Am4 Fe2 O1 (No. 139), (1 0 1) surface plane; ML-r²SCAN+rVV10; electron work function: 2.7 eV
Nb3 Te5 (No. 86), (0 0 1) surface plane; ML-r2SCAN; electron work function: 4.7 eV
N2 Ti3 (No. 71), (0 0 1) surface plane; ML-r2SCAN; electron work function: 3.3 eV
Bi3 Se1 Zr5 (No. 193), (10-12) surface plane; ML-r2SCAN; electron work function: 3.6 eV